ML estimates for materials that may not exist

When the triclinic Rb2AgAsS4(010) surface [P-1, No. 2] is calculated with ML-r²SCAN+rVV10, the surface formation energy is 0.29 J/m^2.
We ran ML-evGW0 on tetragonal Sr3Sn2O7 [I4/mmm, No. 139] and found that its predicted bandgap is 4.85 eV.
When a Rh3Zn electrode on amorphous HfO2 is calculated with ML-DFT-r2SCAN (remark: a learned potential made the glass; this method failed a lab check), the effective workfunction Φ_eff is 4.48 eV.
When rhombohedral Rb4SnBiPdAu [R-3m, No. 166] is calculated with ML-DFT-HSE06, the predicted bandgap is 0.99 eV.
We ran ML-DFT-r2SCAN on Sn2Te3 [Pnma] and found that its shear modulus of elasticity is 9.3 GPa.
We ran ML-DFT-r2SCAN on amorphous SiO2/HfO2 with a dipole layer of B oxide (10.9×10¹⁴ cations/cm²) (remark: a learned potential made the glass; this method failed a lab check; the HfO2 is largely crystalline) and found that its Vth change is -0.140 V.
We ran ML-DFT-r2SCAN on cubic Ra2LuReO6 [Fm-3m, No. 225] and found that its shear modulus of elasticity is 78 GPa.
We ran ML-r²SCAN with HSE06 band edges on S at the K position in orthorhombic potassium auride [Cmcm, No. 63] (under the most favorable growth conditions for the defect) (remark: further charges may be stable) and found that its defect formation enthalpy with the Fermi energy at midgap is 1.87 eV.
When MgCu2/SiGe(110) is calculated with ML-r²SCAN with HSE06 band edges (remark: this method failed a lab check), the electron injection barrier is 0.67 eV.
When P63/mmc Ti(10-11) on Cmcm Zr3AlN(001) is calculated with ML-r²SCAN+rVV10 (remark: this method failed a lab check), the ideal work of separation is 3.66 J/m^2.
When a trigonal SiO2(10-10)/tetragonal ZnSnP2(110) stack is calculated with ML-r²SCAN+rVV10 with HSE06 band edges, the hole barrier from the film into the substrate is -3.45 eV.
We ran ML-RPBE on the orthorhombic Zr5Al2Ga3Ge2Rh3(021) surface [Cmcm, No. 63] and found that its energy of hydrogen adsorption with the revised Perdew–Burke–Ernzerhof (RPBE) functional is -0.70 eV.
When monolayer MoS2 on Hf(0001) is calculated with ML-r²SCAN+rVV10, the unrelaxed separation energy per unit area is 3.23 J/m^2.
We ran ML-HSE06, on the structure from r²SCAN+rVV10 on tetragonal CsNa2VS4 [I-42m, No. 121] and found that its HSE06 electronic dielectric constant is 3.91.
When monoclinic In2WO6 [P2/c, No. 13] is calculated with ML-DFT-r2SCAN, the shear modulus of elasticity is 71 GPa.
When CaRhBi2 [Cmcm] is calculated with ML-DFT-r2SCAN, the plasma frequency ωp is 3.63 eV.
We ran ML-DFT-PBEsol on the (01-12) surface of GeRu3RhPd3 [R-3m] and found that its surface formation energy is 2.01 J/m^2.
We ran ML-r²SCAN on a learned potential's paths on migration of the Bi interstitial in tetragonal TaBi [I4_1md, No. 109] (path: the easiest) and found that its migration energy is 0.34 eV.
When orthorhombic Y4MnAl10Pd2Pt11 [Pbam, No. 55] is calculated with ML-OFR2, the predicted bandgap is 0.00 eV.
When a CaPt electrode on amorphous ZrO2 is calculated with ML-DFT-r2SCAN (remark: a learned potential made the glass), the unrelaxed interfacial separation energy per unit area is 2.47 J/m^2.
We ran ML-DFT-r2SCAN on tetragonal Zn2HgBi2Rh3S9 [P4/mmm, No. 123] and found that its bulk elastic modulus is 83 GPa.
We ran ML-DFT-HSE06 on tetragonal ordered Cs2AsBr2.5Cl2.5 [P-4m2, No. 115] and found that its predicted bandgap is 2.68 eV.
When non-crystalline Se59S22Sb16Ag3 is calculated with an ML model of a learned potential, the volumetric mass density is 4.31 g/cc.
We ran ML-r²SCAN+rVV10 on orthorhombic Na13GdPd2Br4Cl16 [Pmm2, No. 25] and found that its shear modulus of elasticity is 12.9 GPa.